Values estimated by a neural network (not simulated directly)

ML-r²SCAN+rVV10 run on NOCl in Pmmn, at 300 K finished: k_L (no isotope scattering) = 2.64 W/(m·K)
ML-r2SCAN meta-GGA run on crystalline Pd3Zr on amorphous Al2O3 with 4.5 O/nm² between them (remark: a learned potential made the glass; this method failed a lab check) finished: effective work function (EWF) = 4.84 eV
ML-HSE06 hybrid DFT run on Cs2HfSc2Ga6S14 in No. 1 finished: predicted energy band gap = 1.55 eV
ML-r²SCAN+rVV10 run on Ta3Al2C (110)/hafnium diselenide (0001) interface (remark: this method failed a lab check) finished: work of separation (WoS) = 1.13 J/m2
ML-r2SCAN meta-GGA run on TaZn in No. 63, Zn–Ta antisite pair, charge: 0 finished: total energy change on exchanging the positions of two nearby atoms = 2.29 eV
ML-r²SCAN+rVV10 with HSE06 band edges run on bismuth oxide (11-1) on top of aluminum fluoride (01-12) finished: valence band step from AlF3 to Bi2O3 = 5.78 eV
ML-r2SCAN meta-GGA run on Ti4NiRu3 in No. 47 finished: formation enthalpy = -0.69 eV atom⁻¹
ML-r²SCAN+rVV10 run on lead (001)/potassium chloride (110) (rock salt structure) (remark: this method failed a lab check) finished: interfacial cleavage energy = 0.22 J/m2
ML-r2SCAN meta-GGA run on non-crystalline Ca80Mg13Zr7 (at.%) (remark: a learned potential made the glass; the modulus is about 15% above a fully relaxed glass's) finished: Young's modulus of elasticity = 18.5 GPa
ML-r2SCAN meta-GGA run on face-centered cubic elemental ruthenium, isolated Ir solute atom finished: solution energy relative to the elemental solute = -0.01 eV
ML-r2SCAN meta-GGA run on yttrium/zirconia gate stack (remark: a learned potential made the glass; this method failed a lab check) finished: effective work function (EWF) = 3.58 eV
ML-r²SCAN+U run on Na2WF6 in No. 14 finished: predicted energy band gap = 2.43 eV
an ML model of a dielectric-dependent hybrid + SOC run on BaxCa1−xZrO3 (x = 0.5)/La0.5Bi0.5In0.5Y0.5O3, strained to LaSc0.5In0.5O3 (001) (remark: this method failed a lab check) finished: conduction band step from Ba0.5Ca0.5ZrO3 to La0.5Bi0.5In0.5Y0.5O3 = -0.20 eV
ML-r²SCAN+rVV10 with HSE06 band edges run on CaAgP (10-10) on top of silicon carbide (110) (F-43m) finished: valence band step from SiC to CaAgP = 1.78 eV
ML-r2SCAN meta-GGA run on Au in Fm-3m, dilute S solute finished: solution energy relative to the elemental solute = 1.44 eV
ML-r²SCAN+rVV10 with HSE06 band edges run on dicopper tin trisulfide (010) on top of ThNiSn (110), lattice match 2 finished: valence band step from ThNiSn to Cu2SnS3 = -0.29 eV
ML-r2SCAN meta-GGA run on TaNbCAs in No. 129 finished: predicted energy band gap = 0.00 eV
ML-r²SCAN+rVV10 with HSE06 band edges run on calcium fluoride (110) on top of Bi2OS2 (001) finished: valence band step from Bi2OS2 to CaF2 = -4.00 eV
an ML model of the study of adsorption in HSE06+D4 (starting from r²SCAN's structures) run on HgMg2Te3 (010) in No. 43 finished: HSE06-D4 adsorption energy of NH3 = -1.16 eV
ML-r²SCAN+rVV10 run on glassy (In2O3)0.316(HfO2)0.289(ZnO)0.263(SnO2)0.132 (remark: a learned potential made the glass) finished: ΔE_form = -2.22 eV atom⁻¹
ML-r2SCAN meta-GGA run on BaNd2PtO5 in No. 127 finished: electronic part of the relative permittivity at the r²SCAN level = 5.20
ML-r²SCAN+rVV10 run on platinum diselenide (0001)/Ba2ZrO4 (110) interface, lattice match 2 (remark: this method failed a lab check) finished: work of separation (WoS) = 0.37 J/m2
ML-r2SCAN meta-GGA run on TiNb2O7 (titanium niobate) in No. 205, Ti–Nb antisite pair, charge: 0 finished: total energy change on exchanging the positions of two nearby atoms = 0.52 eV
ML-HSE06 hybrid DFT run on amorphous Si49Al46Sc5 oxynitride with 33% N (remark: a learned potential made the glass) finished: predicted E_gap (incl. tail states) = 4.27 eV
ML-r²SCAN+rVV10 run on Mo(110) on KCl(110) (rock salt structure) (remark: this method failed a lab check) finished: interfacial cleavage energy = 0.55 J/m2
ML-r2SCAN meta-GGA run on Ca3Ti2Bi2O10 (10-1) in No. 6 finished: surface energy γ = 0.95 J/m2
ML-r2SCAN meta-GGA run on Zr2ON2 in No. 1 (remark: without LO-TO splitting) finished: highest-frequency Γ mode without LO–TO splitting = 755 cm⁻¹
ML-r²SCAN+rVV10 run on glassy (Al2O3)0.314(SiO2)0.571(P2O5)0.114 (remark: a learned potential made the glass) finished: Young's modulus of elasticity = 78 GPa
ML-HSE06 hybrid DFT run on delta-Ho2Si2O7 in No. 62 finished: high-frequency dielectric constant = 2.96
ML-r2SCAN meta-GGA run on Hf6TaMn3Cu3Pt39 in No. 156 finished: elastic shear modulus = 88 GPa
ML-r2SCAN meta-GGA run on Ba2Ti2GeO8 in No. 35 finished: m_h = 7.0 m_0
ML-r2SCAN meta-GGA run on BeGe3As3PbSe2 in No. 225 finished: elastic shear modulus = 34.2 GPa